# Surrogate-model predictions for possibly hypothetical materials

We ran ML-r²SCAN+rVV10 on a-Ba–Bi–O (23.7 at.% Ba, 21 at.% Bi and 55.3 at.% O) (remark: a learned potential made the glass) and found that its mass density is 6.6 g/cm³.

When a-Si–B–O–N (37.2 at.% Si, 1.5 at.% B, 30.7 at.% O and 30.7 at.% N) is calculated with ML-r²SCAN+rVV10 (remark: a learned potential made the glass), the mass density is 2.7 g/cm³.

We ran ML-r²SCAN+rVV10 on amorphous Ge50Sb14Se36 (remark: a learned potential made the glass) and found that its mass density is 5.1 g/cm³.

We ran ML-r²SCAN+rVV10 on a-Zn–Si–W–O (28.5 at.% Zn, 8.3 at.% Si, 4.5 at.% W and 58.7 at.% O) (remark: a learned potential made the glass) and found that its mass density is 5.1 g/cm³.

We ran ML-r²SCAN+rVV10 on a-GeAsSbSe (atomic ratio Ge:As:Sb:Se = 5:21:34:40) (remark: a learned potential made the glass) and found that its mass density is 5.2 g/cm³.

When a-GeTeSeS (atomic ratio Ge:Te:Se:S = 22:55:18:5) is calculated with ML-r²SCAN+rVV10 (remark: a learned potential made the glass), the mass density is 5.0 g/cm³.

When a-GeSbTeSe (atomic ratio Ge:Sb:Te:Se = 49:25:11:15) is calculated with ML-r²SCAN+rVV10 (remark: a learned potential made the glass), the mass density is 5.5 g/cm³.

We ran ML-r²SCAN+rVV10 on a-GeAsSe (atomic ratio Ge:As:Se = 52:8:40) (remark: a learned potential made the glass) and found that its mass density is 4.8 g/cm³.

We ran ML-r²SCAN+rVV10 on a-InTeSe (atomic ratio In:Te:Se = 20:44:36) (remark: a learned potential made the glass) and found that its mass density is 5.5 g/cm³.

When a-Hf–In–O–N (34.4 at.% Hf, 2.6 at.% In, 43.5 at.% O and 19.5 at.% N) is calculated with ML-r²SCAN+rVV10 (remark: a learned potential made the glass), the mass density is 9.7 g/cm³.

When a-GeSiAsSe (atomic ratio Ge:Si:As:Se = 13:9:46:32) is calculated with ML-r²SCAN+rVV10 (remark: a learned potential made the glass), the mass density is 4.3 g/cm³.

When amorphous Ga63B28P9 is calculated with ML-r²SCAN (remark: a learned potential made the glass), the mass density is 5.3 g/cm³.